Learned estimates of DFT results for possibly hypothetical materials (not first-principles results).

With ML-r2SCAN+rVV10 and r2SCAN, we obtain for GeP2Se6 (R3) a polaron effective mass mp* (holes) of 1.35 mₑ.